copper(100)/1L tungsten disulfide; ML-r2SCAN+rVV10 with HSE06 band edges (remark: this method failed a lab check); n-type Schottky barrier: 0.64 eV
magnesium(0001)/cadmium telluride (110) interface; ML-r2SCAN+rVV10 (remark: this method failed a lab check); separation work: 0.63 J m-2
GaAl4Sb5 [Imm2], interstitial Sb; ML-HSE06 (remark: further charges may be stable); (0/-) CTL above the VBM: 0.84 eV
HfTiMnNiSi₂(0 0 1) surface [No. 11]; ML-r2SCAN+rVV10; E_vac − EF: 4.12 eV
AlAs0.75Sb0.25/In0.0625Al0.6875Ga0.25As0.5625Sb0.4375 on GaAs(001); ML-HSE06+SOC (remark: this method failed a lab check); valence-band offset (first layer minus the second layer): -0.40 eV
aluminum nitride (101̄0) with a cadmium cyanamide (011̄2) overlayer; ML-r2SCAN+rVV10 with HSE06 band edges; valence-band offset (film minus the substrate): 0.42 eV
glassy 75.8SnO₂-13.7Ga₂O₃-10.6La₂O₃ (mol%); ML-r2SCAN+rVV10 (remark: a learned potential made the glass); tensile modulus: 115 GPa
Ca₃AsP [No. 62]; ML-r2SCAN+rVV10; effective mass of electrons: 0.63 m₀
ordered Mg₀.₇₅Zn₀.₂₅S [No. 215], substitutional copper on the magnesium site (Cu_Mg); ML-r2SCAN with HSE06 band edges (remark: further charges may be stable); (+/0) CTL above the VBM: 0.61 eV
junction between potassium niobate and potassium niobate grown on SrSnO₃(001); an ML model of a dielectric-dependent hybrid+SOC (remark: this method failed a lab check); conduction-band offset (second layer minus the first layer): 0.01 eV
Al₃PSe₃ [No. 160], neutral selenium vacancy defect (Vac_Se), Se-rich; ML-r2SCAN+rVV10; ΔEf: 3.06 eV
Zr2Ti3Pb10O30 [C2/c]; ML-r2SCAN, quasi-harmonic to first order; mean linear thermal expansion coefficient at 300 K from r2SCAN: 6.1 ppm/°C
ScRh₃–diamond(110) interface; ML-r²SCAN; interfacial energy: 3.74 J m-2
amorphous SiO2/HfO2 with an oxide layer of 75% Li and 25% Y; ML-r²SCAN (remark: a learned potential made the glass; this method failed a lab check; the HfO2 is largely crystalline); ΔVT: -0.757 V
BaNdAlSnO6 [F-43m]; ML-HSE06 (remark: 4f levels left out); predicted VBM–CBM gap: 5.03 eV
K2PbSe3 [Cmc21], (100) surface; ML-r2SCAN+rVV10; IP: 4.69 eV
Mn₂₃V₂B₃PtC₄ [No. 51]; ML-r²SCAN; elastic shear modulus: 98 GPa
La₃FeAlS₇ [No. 173], neutral sulfur vacancy defect (Vac_S), S-rich; ML-r²SCAN; ΔEf: 3.46 eV
K₅Rb₁₅V₃Cr₉O₄₀ [No. 92], at 300 K; ML-r²SCAN; lattice thermal conductivity κ_pure of isotopically pure material: 0.66 W m⁻¹ K⁻¹
ordered CdSe₀.₈S₀.₂ [No. 156]; ML-r²SCAN; static dielectric constant κ: 9.6
SrCu6O4 [Pban]; ML-r²SCAN; hole effective mass: 2.92 m₀
TiSnTe₅S₄ [No. 15], at 300 K; ML-r2SCAN+rVV10; lattice thermal conductivity κ_pure of isotopically pure material: 0.93 W m⁻¹ K⁻¹
AgAc₂OsO₆ [No. 14], neutral oxygen vacancy defect (Vac_O), O-rich; ML-r²SCAN; ΔEf: 4.07 eV
Mg₂Al₃ZrS₈ [No. 166]; ML-r²SCAN; predicted VBM–CBM gap: 0.00 eV
BaP₂As₂ [No. 105]; ML-r²SCAN; predicted VBM–CBM gap: 0.52 eV
Ba₂Al₂SnTe₇Pd [No. 2]; ML-r²SCAN; formation energy per atom: -0.96 eV atom⁻¹
As2TeS2 [Pmm2]; ML-r2SCAN+rVV10; hole effective mass: 0.41 m₀
Ti6WSn2 [Fm-3m]; ML-r²SCAN; elastic shear modulus: 42.6 GPa
dysprosium dihydride (110)/sodium bifluoride (112̄0) contact; ML-r2SCAN+rVV10 with HSE06 band edges (remark: this method failed a lab check; 4f levels left out); n-type Schottky barrier: 1.12 eV
strontium monosilicide–InGaAs₂(001) interface; ML-r2SCAN with HSE06 band edges (remark: this method failed a lab check); n-type Schottky barrier: -0.36 eV
silver selenate (011) with an antimony trisulfide (100) overlayer; ML-r2SCAN+rVV10 with HSE06 band edges; valence-band offset (film minus the substrate): 0.55 eV
a-Al₂O₃ covered by LuHf; ML-r²SCAN (remark: a learned potential made the glass; this method failed a lab check); WF_eff: 3.44 eV